Machine-learning estimates, not calculations

Q: What does ML-r2SCAN+rVV10 give for monoclinic HfO<sub>2</sub> (10-1) on a tetragonal BaO<sub>2</sub> (110) substrate?
A: The work of separation is 1.19 J/m².